Calculated results with some random noise added

| Compound | Symmetry | Case | Theory | Remark | Result |
|---|---|---|---|---|---|
| HfSiO4 | I41/amd | vacancy on the silicon site beside titanium in place of one hafnium atom | approximate HSE06 | Ti_Hf–v_Si(-4) may not be converged; Ti_Hf–v_Si can rearrange into a lower defect; v_Si(-4) may not be converged; v_Si can rearrange into a lower defect | binding energy at E_F = mid-gap 1.29 eV |
| Hf0.5Zr0.5O2 in hafnia's polar orthorhombic form, with Hf and Zr in alternate (001) planes | - | Y in place of one Zr atom beside a Mg atom occupying a Hf site | approximate HSE06 | - | binding energy with the Fermi level at the conduction band's bottom -0.39 eV |
| bixbyite In2O3 | - | complex of W in place of one In atom and an extra, interstitial O atom | approximate HSE06 | - | pair binding energy at total charge +1 3.41 eV |
| monoclinic ZrO2 | - | F on O's site next to a vacancy of Zr | approximate HSE06 | F_O–v_Zr can rearrange into a lower defect; v_Zr can rearrange into a lower defect | equilibrium binding energy at mid-gap 1.79 eV |